Estimated by a model fitted to DFT

Pt2Si(100) deposited on Sr4As2O(001)
functional: ML-estimated r2SCAN+rVV10
remark: this method failed a lab check: work of separation
work per unit area to separate the interface into two free surfaces: 1.5 J/m²

F-43m GaN(110) on F-43m SiC(100)
functional: ML-estimated r2SCAN+rVV10
work per unit area to separate the interface into two free surfaces: 3.4 J/m²

YCu5(10-10) deposited on RbF(100)
functional: ML-estimated r2SCAN+rVV10
remark: this method failed a lab check: work of separation
work per unit area to separate the interface into two free surfaces: 0.7 J/m²

PaN(100) deposited on Ni(110)
functional: ML-estimated r2SCAN+rVV10
work per unit area to separate the interface into two free surfaces: 4.2 J/m²

CuZn(110) on ZrC(001)
functional: ML-estimated r2SCAN+rVV10
remark: this method has passed no lab check, and failed one on pairs that react
reversible work per unit area to separate the interface into two free surfaces: 2.3 J/m²

α-W(100) deposited on HfS2(0001)
functional: ML-estimated r2SCAN+rVV10
remark: this method failed a lab check: work of separation
work per unit area to separate the interface into two free surfaces: 2.1 J/m²

P63cm YInO3(10-10) on F-43m ScNiSb(100)
functional: ML-estimated r2SCAN+rVV10
work per unit area to separate the interface into two free surfaces: 1.9 J/m²

SrTl(111) deposited on ThP(100)
functional: ML-estimated r2SCAN+rVV10
work per unit area to separate the interface into two free surfaces: 1.1 J/m²

C2/m Ni3Sn4(100) on Fm-3m Rh2P(100)
functional: ML-estimated r2SCAN+rVV10
work per unit area to separate the interface into two free surfaces: 3.8 J/m²

ZrIr3(100) deposited on Ni3Sn4(001)
functional: ML-estimated r2SCAN+rVV10
work per unit area to separate the interface into two free surfaces: 4.6 J/m²

LaGa2(10-12) deposited on CdZnTe2(001) [zincblende (100)]
functional: ML-estimated r2SCAN+rVV10
remark: this method failed a lab check: work of separation
work per unit area to separate the interface into two free surfaces: 1.6 J/m²

I4/mcm CuAl2(101) on P21/c Ba2Bi2O5(100)
functional: ML-estimated r2SCAN+rVV10
remark: this method failed a lab check: work of separation
work per unit area to separate the interface into two free surfaces: 1.3 J/m²

P4/mmm FePd(001) on Cmcm ZrSi2(021)
functional: ML-estimated r2SCAN+rVV10
work per unit area to separate the interface into two free surfaces: 3.8 J/m²

cubic TaN(100) deposited on SmSF(001)
functional: ML-estimated r2SCAN+rVV10
remark: this method failed a lab check: work of separation
work per unit area to separate the interface into two free surfaces: 1.4 J/m²

BeO(0001)A deposited on ZnPdF6(01-12)
functional: ML-estimated r2SCAN+rVV10
work per unit area to separate the interface into two free surfaces: 1.5 J/m²

CoGa3(001) deposited on tetragonal YSi2(001)
functional: ML-estimated r2SCAN+rVV10
work per unit area to separate the interface into two free surfaces: 3 J/m²